Within ML-r²SCAN+rVV10, the ordered SrTe$_{0.2}$Se$_{0.8}$(10-11) surface [R-3m, #166] is found to have an E$_{vac}$ − E$_{VBM}$ of 4.5 eV.
Within ML-r2SCAN, Zn$_2$Ge$_2$SbP$_3$ [C2, #5] is found to have an isotopically pure average lattice thermal conductivity at room temperature (r2SCAN, BTE) of 22 W m⁻¹ K⁻¹.
Sc$_2$GeSe$_5$ [Imm2, #44] was studied in ML-r2SCAN (remark: without LO-TO splitting), where its highest-frequency Γ mode without LO–TO splitting equals 313 1/cm.
Within ML-r²SCAN with HSE06's shift, melt-quenched amorphous silicon zirconium strontium oxynitride (Zr/(Si+Zr+Sr) = 0.19, Sr/(Si+Zr+Sr) = 0.07, N/(N+O) = 0.22) (remark: a learned potential made the glass; this method failed a lab check) is found to have a predicted Tauc optical gap of 4.4 eV.
Within ML-r2SCAN, MgScZrN$_3$ (magnesium scandium zirconium nitride) [Pbcn, #60] is found to have a shear modulus of 129 GPa.
The (01-18) surface of SrNi12B6 [R-3m] was studied in ML-r2SCAN, where its work function φ equals 4.1 eV.
Sr$_2$PdIrIn$_4$ intermetallic [Amm2, #38] was studied in ML-r2SCAN, where its E$_{form}$ equals -0.6 eV atom⁻¹.
Within ML-r²SCAN with HSE06 band edges, LaPb$_3$ in contact with ZnO(0001) (remark: this method failed a lab check) is found to have an n-type Schottky barrier of -0.5 eV.
TaV2 [P6222] was studied in ML-r2SCAN, where its average linear thermal expansivity at room temperature equals 6 10⁻⁶/K.
monolayer PtS2 on ZrN(100) was studied in ML-r²SCAN+rVV10 with HSE06 band edges (remark: this method failed a lab check), where its n-type Schottky barrier equals 0.9 eV.
amorphous Al52Ir28La20 oxide was studied in ML-r²SCAN+rVV10 (remark: a learned potential made the glass), where its formation energy E$_f$ equals -2.9 eV atom⁻¹.
Within ML-HSE06 with spin–orbit coupling, the In$_{0.75}$Ga$_{0.25}$As$_{0.625}$P$_{0.375}$/In$_{0.25}$Al$_{0.25}$Ga$_{0.5}$As interface, pseudomorphic on InAs$_{0.0625}$P$_{0.9375}$(110) (remark: this method failed a lab check) is found to have a CBO (In$_{0.25}$Al$_{0.25}$Ga$_{0.5}$As − In$_{0.75}$Ga$_{0.25}$As$_{0.625}$P$_{0.375}$) of 0.2 eV.
Within ML-r²SCAN+U, BaCo$_2$O$_4$ (barium cobalt oxide) [Pmmn, #59] (remark: without LO-TO splitting) is found to have a highest-frequency Γ mode without LO–TO splitting of 647 1/cm.
Within ML-r²SCAN with HSE06 band edges, NiP3 on InAlAs2(001) (remark: this method failed a lab check) is found to have an n-type Schottky barrier of 0.6 eV.
Within ML-r²SCAN+rVV10, C6H12GeO14P2 [Aea2] is found to have an effective mass of electrons of 9 m_e.
Within ML-r2SCAN, SrCa$_3$Ge$_4$Pt$_{12}$ [P4mm, #99] is found to have an E$_{form}$ of -0.8 eV atom⁻¹.